Estimated by a model fitted to DFT

compound & symmetry & case & theory & remark & result \\
\hline
rutile O$_{2}$Sn & - & defect pair of Sn-site Li and Cl at an interstitial site & ML-HSE06 & shallow levels aren't counted & charge-state transition level (1+/0) referenced to the VBM 0.56 eV \\
zinc-blende AlAs & F-43m & Ga on Al's site next to Zr on Al's site & ML-HSE06 & shallow levels aren't counted & charge-state transition level (1+/0) referenced to the VBM 1.79 eV \\
bixbyite O$_{3}$Y$_{2}$ & - & defect pair of O-site Cl and F at an interstitial site & ML-estimated HSE06 & shallow levels aren't counted & charge-state transition level (0/1−) referenced to the VBM 5.32 eV \\
wurtzite OZn & - & defect pair of Zn-site Zr and Ni at an interstitial site & estimated HSE06 & shallow levels aren't counted & charge-state transition level (2+/1+) referenced to the VBM 2.42 eV \\
monoclinic HfO$_{4}$Zr & No. 7 & defect pair of Hf-site Ta and a Zr-on-Hf antisite, ordered alloy & ML-estimated HSE06 & shallow levels aren't counted & charge-state transition level (1+/0) referenced to the VBM 4.62 eV \\
monoclinic HfO$_{2}$ & No. 14 & defect pair of Hf-site As and Hf-site Ca & estimated HSE06 & shallow levels aren't counted & charge-state transition level (1+/1−) referenced to the VBM 1.16 eV \\
wurtzite BeO & No. 186 & defect pair of Be-site B and Be-site B & surrogate HSE06 & shallow levels aren't counted & charge-state transition level (2+/0) referenced to the VBM 6.13 eV \\
wurtzite GaN & P63mc & Li on Ga's site next to interstitial N & estimated HSE06 & shallow levels aren't counted & charge-state transition level (2+/1+) referenced to the VBM 0.57 eV \\
α-quartz O$_{2}$Si & - & defect pair of Si-site Y and Fe at an interstitial site & ML-predicted HSE06 & shallow levels aren't counted & charge-state transition level (2+/1+) referenced to the VBM 0.24 eV \\
diamond (C) & - & defect pair of substitutional Al and substitutional Se & ML-HSE06 & shallow levels aren't counted & charge-state transition level (1+/0) referenced to the VBM 3.99 eV \\
zinc-blende ZnS & F-43m & Se on S's site next to interstitial Li & surrogate HSE06 & shallow levels aren't counted & charge-state transition level (1+/1−) referenced to the VBM 3.13 eV \\
alpha-quartz GeO$_{2}$ & No. 152 & defect pair of Cl at an interstitial site and Fe at an interstitial site & ML-estimated HSE06 & shallow levels aren't counted & charge-state transition level (0/1−) referenced to the VBM 4.71 eV \\
zinc-blende InP & No. 216 & defect pair of In-site B and a P-on-In antisite & ML-estimated HSE06 & shallow levels aren't counted & charge-state transition level (1+/0) referenced to the VBM 0.98 eV \\
α-Al$_{2}$O$_{3}$ & No. 167 & defect pair of Al-site Cd and a vacancy on the Al sublattice & ML-predicted HSE06 & shallow levels aren't counted & charge-state transition level (3−/4−) referenced to the VBM 2.62 eV \\
wurtzite AlN & - & defect pair of Al-site Be and N-site Ga & surrogate HSE06 & shallow levels aren't counted & charge-state transition level (1+/0) referenced to the VBM 2.39 eV \\
ZB AsGa & - & defect pair of Ga-site Ca and a vacancy on the As sublattice & ML-HSE06 & shallow levels aren't counted & charge-state transition level (2+/0) referenced to the VBM 0.23 eV \\